Estimated by a model fitted to DFT

Formula; Functional; Remark; Work of separation [J m-2]
InF3(01-12)/K3Sb(0001) interface; ML-r2SCAN+rVV10; -; 1
Ta5Si3(110)/Hf3Te2(001) interface; ML-r2SCAN+rVV10; -; 1.5
P63/mcm Y5Ge3(10-10) on Fd-3m LiZn(100); ML-r2SCAN+rVV10; -; 1.6
Nb5Se4(100)/HgCdO2(11-1) interface; ML-r2SCAN+rVV10; this method failed a lab check: work of separation; 1.2
Pd(111)/YNi2(100) interface; ML-r2SCAN+rVV10; -; 3.9
Hf5Si3(10-11)/MgAl2O4(110) interface; ML-r2SCAN+rVV10; this method failed a lab check: work of separation; 1.6
Ti2AlN(0001)/CoGa3(111) interface; ML-r2SCAN+rVV10; -; 4.1
Zr(0001)/SrCaGe(001) interface; ML-r2SCAN+rVV10; this method failed a lab check: work of separation; 1.7